# Learned estimates of DFT results (not simulated directly)

| Crystal | Symmetry | Functional | Remark | Result |
|---|---|---|---|---|
| platinum monobismuthide | P63/mmc | ML-r2SCAN+rVV10 | - | enthalpy of formation -0.27 eV per atom |
| 3C-Ag (111) contact on cubic LaN (100) | - | ML-r2SCAN+rVV10 with HSE06 band edges | this method failed a lab check | Ec − EF at the interface -0.27 eV |
| Si9H16ClCuNO8 | P-1 | ML-r2SCAN+rVV10 | - | hole effective mass mh* 14.3 m₀ |
| CoRuN2Cl3O2F3 | Cmcm | ML-r²SCAN | - | static dielectric constant ε0 6.50 |